These calculated values have been blurred a little, so none is exact

CdTe (space group F-43m), vacancy-mediated Zn diffusion, zinc-blende, on Cd's site, paired with a vacancy of Cd, charge -2; approximate HSE06; migration enthalpy (in all three dimensions) 1.3 eV
GaAs (space group F-43m), Mg migration by the vacancy mechanism, zinc-blende, on Ga's site, paired with a vacancy of Ga, charge -4; approximate r2SCAN (remark: The guest and the vacancy have formal charges of one sign, so they may repel, and be kept together only by the definition; In r2SCAN a form with the empty site further from the guest, or the host further rearranged, lies up to 0.2 eV below the lowest compact form; The r2SCAN search in 216 sites also met a path whose top is at only about 1.8 eV); migration barrier (in all three dimensions) 1.73 eV
LiTaO3 (space group R3c), Ni_i with charge 0, rhombohedral; approximate r2SCAN; diffusion barrier (within the (0 0 1) plane) 1.33 eV
LaAlO3 (space group R-3c), +2 state of W on interstitial sites, rhombohedral, unpaired electrons: 2; approximate r2SCAN (remark: If the spin changes on the way, to 0 unpaired electrons, the barrier in r2SCAN could be as low as 1.05 eV, or lower if opposite spins part; If the spin changes on the way, to 0 unpaired electrons, the barrier in HSE06 could be as low as 1.02 eV, or lower if opposite spins part); diffusion barrier (along [1 2 -1]) 1.57 eV
YOF (space group R-3m), interstitial Cr [+3], rhombohedral, unpaired electrons: 3; approximate HSE06 (remark: r2SCAN's barrier changed by +0.56 eV from the smaller supercell to the larger, so it may not be converged in the cell's size; In r2SCAN the search met a form with two or more host atoms on other elements' sites, 2.6 eV under the path's top); migration barrier (within the (0 0 1) plane) 2.93 eV
GaP, Co interstitial in charge state 0, zinc-blende, unpaired electrons: 1; approximate HSE06 (remark: The search reached its limit of time before it had tried every likely hop, so a lower path is likelier than usual); long-range migration barrier (in all three dimensions) 0.3 eV
GaN (space group P63mc), Fe migration by the interstitial mechanism, wurtzite, charge +2, unpaired electrons: 4; approximate r2SCAN; migration energy (within the (0 0 1) plane) 0.89 eV
zinc-blende GaSb, In_Ga bound to a nearest-neighbour Ga vacancy, q = -3; approximate HSE06; rate-limiting migration barrier (in all three dimensions) 1.96 eV
SiC (space group P63mc), +3 state of Sb interstitial, 4H; approximate r2SCAN; migration barrier (within the (0 0 1) plane) 3.69 eV
Ge (space group Fd-3m), Cr interstitial in charge state +1, diamond-cubic, unpaired electrons: 5; approximate r2SCAN; migration enthalpy (in all three dimensions) 0.71 eV
WSe2, +2 state of Zr interstitial, bulk 2H, unpaired electrons: 2; approximate r2SCAN (remark: r2SCAN's barrier changed by -0.15 eV from the smaller supercell to the larger, so it may not be converged in the cell's size); migration barrier (within the (0 0 1) plane) 1.1 eV
In2O3 (space group Ia-3), interstitial Hf diffusion, bixbyite, charge +4; approximate r2SCAN (remark: In r2SCAN a form with the displaced host atom further from the guest, or the host further rearranged, lies up to 0.9 eV below the lowest compact form); migration barrier (in all three dimensions) 1.67 eV
Al2O3, interstitial N atoms with charge -3, θ-phase; approximate r2SCAN; diffusion barrier (along [0 1 0]) 2.01 eV
monoclinic ZrO2, 0 state of interstitial Pd atoms; approximate r2SCAN; activation energy for migration (within the (1 0 0) plane) 1.95 eV
SiGe (space group F-43m), interstitial boron diffusion, ordered zinc-blende, charge +1; approximate r2SCAN; migration energy (in all three dimensions) 0.82 eV
Si2N2O, In(i) in the +1 charge state, orthorhombic; approximate r2SCAN; migration barrier (along [0 0 1]) 0.96 eV
TiO2 (space group P42/mnm), Br atom at an interstitial site in charge state -1, rutile; approximate r2SCAN (remark: In r2SCAN another form that isn't compact lies up to 0.2 eV below the one that the barrier counts from; The lowest form's or the saddle's largest moves, in the smaller cell and then in HSE06, add up to over 0.8 Å, so HSE06's value is less sure); migration barrier (in all three dimensions) 1.21 eV
zinc-blende ZnSe, He(i)^0; approximate HSE06; migration enthalpy (in all three dimensions) 0.14 eV
AlAs, Te_As–V_As pair with charge 0, zinc-blende; approximate r2SCAN; kinetic barrier to long-range diffusion (in all three dimensions) 2.93 eV
WC-type TaN, Pd on Ta moving with a neighbouring V_Ta; approximate r2SCAN; kinetic barrier to long-range diffusion (within the (0 0 1) plane) 2.96 eV
BeO (space group P63mc), interstitial Li diffusion, wurtzite, charge +1; approximate r2SCAN; migration barrier (within the (0 0 1) plane) 1.75 eV
ZnO (space group P63mc), -1 state of the Sc_Zn–V_Zn complex, wurtzite; approximate r2SCAN; migration barrier (within the (0 0 1) plane) 1.66 eV
HfO2 (space group Pca21), Fe_i with charge +3, polar orthorhombic, unpaired electrons: 1; approximate r2SCAN (remark: If the spin changes on the way, to 5 unpaired electrons, the barrier in r2SCAN could be as low as 2.20 eV; If the spin changes on the way, to 5 unpaired electrons, the barrier in HSE06 could be as low as 2.04 eV; If the spin changes on the way, to 3 unpaired electrons, the barrier in r2SCAN in the smaller cell could be as low as 2.30 eV); hopping barrier for long-range diffusion (along [0 0 1]) 2.94 eV
Al, Mo_Al-V_Al pair, fcc; approximate r2SCAN; hopping barrier for long-range diffusion (in all three dimensions) 2.56 eV